Machine-learning estimates, not calculations

At the estimated HSE06 level, the V_O–Hf_i pair in monoclinic HfO2 in #14 (remark: shallow levels aren't counted) shows a transition level above valence band (-1/-2) of 5.24 eV. At the ML-HSE06 level, the Sb_Al–Sc_Al pair in wurtzite AlN in #186 (remark: shallow levels aren't counted) shows a transition level above valence band (-1/-2) of 5.3 eV. At the ML-predicted HSE06 level, P on C's site next to interstitial N in C in Fd-3m (remark: shallow levels aren't counted) shows a transition level above valence band (+1/0) of 1.53 eV. According to estimated HSE06, the N_O–Sb_In pair in bixbyite In2O3 (remark: shallow levels aren't counted) has a transition level above valence band (+6/+5) of 0.49 eV. At the ML-HSE06 level, the Ge_Zr–In_Zr pair in monoclinic ZrO2 in #14 (remark: shallow levels aren't counted) shows a transition level above valence band (0/-1) of 0.86 eV. According to estimated HSE06, the As_Hf–Li_Hf pair in ordered Hf0.5Zr0.5O2 in #7 (ordered mixed crystal) (remark: shallow levels aren't counted) has a transition level above valence band (+1/0) of 1.04 eV. At the estimated HSE06 level, C on B's site next to Ge on B's site in BN in F-43m (remark: shallow levels aren't counted) shows a transition level above valence band (0/-2) of 5.71 eV. According to ML-predicted HSE06, the Hf_Si–Be_i pair in alpha-quartz SiO2 in #154 (remark: shallow levels aren't counted) has a transition level above valence band (0/-1) of 7.75 eV. At the estimated HSE06 level, the Cl_C–F_C pair in 4H-SiC (remark: shallow levels aren't counted) shows a transition level above valence band (+1/0) of 2.46 eV. According to ML-HSE06, the V_Ga–Mn_i pair in hexagonal GaN (remark: shallow levels aren't counted) has a transition level above valence band (0/-1) of 2.22 eV. According to ML-estimated HSE06, the C_i–Zn_i pair in wurtzite ZnO in #186 (remark: shallow levels aren't counted) has a transition level above valence band (+4/+3) of 0.13 eV. At the ML-predicted HSE06 level, the Mn_Sr–Li_i pair in tetragonal TiSrO3 in #140 (remark: shallow levels aren't counted) shows a transition level above valence band (+1/0) of 2.84 eV. According to ML-estimated HSE06, the Be_Ge–Sb_Ge pair in quartz-type GeO2 (remark: shallow levels aren't counted) has a transition level above valence band (+1/0) of 1.76 eV. According to ML-predicted HSE06, the Pt_Si–Cu_i pair in diamond cubic Si in #227 (remark: shallow levels aren't counted) has a transition level above valence band (0/-1) of 0.84 eV. According to surrogate HSE06, N on S's site next to Na on Zn's site in zinc-blende ZnS in F-43m (remark: shallow levels aren't counted) has a transition level above valence band (-1/-2) of 1.19 eV. At the surrogate HSE06 level, the B_Al–O_i pair in corundum (Al2O3) (remark: shallow levels aren't counted) shows a transition level above valence band (0/-2) of 4.23 eV.